# Neural-network predictions (not first-principles results)

When Al4Ge4PO3 in C2221 is calculated with ML-r2SCAN, the electronic permittivity is 9.2.
We ran ML-r2SCAN+U and HSE06 on CaFeP4O12 in C2/c and found that its electronic permittivity is 2.49.
We ran ML-HSE06 on As1 Fe2 O9 Pd1 Sb1 in P-1, #2 and found that its electronic permittivity is 4.98.
When In1 Pr1 Te3 in R-3, #148 is calculated with ML-r2SCAN, the electronic permittivity by r2SCAN is 10.6.
We ran ML-r2SCAN on ScOF (scandium oxide fluoride) in Pmmn, #59 and found that its electronic permittivity is 3.17.
We ran ML-r2SCAN and r2SCAN+rVV10 on H3 Ho2 In1 S6 in Pmn2_1, #31 and found that its electronic permittivity is 5.30.
When B2 Be1 C2 in P6_3/mmc, #194 is calculated with ML-r2SCAN, the electronic permittivity is 8.4.
We ran ML-r2SCAN and HSE06 on Nb1 O24 Ta3 Y10 in P2/m, #10 and found that its electronic permittivity is 4.28.
We ran ML-HSE06 on Ca2 S1 Se1 in I-42d, #122 and found that its electronic permittivity is 3.58.
We ran ML-r2SCAN on As1 O1 S2 Y3 in C2/m, #12 and found that its electronic permittivity is 6.94.
We ran ML-HSE06 on O6 Se1 Si1 Zn1 in P312, #149 and found that its electronic permittivity is 3.63.
We ran ML-r2SCAN on Ra1 Se3 Ti1 in C2/m, #12 and found that its electronic permittivity by r2SCAN is 10.1.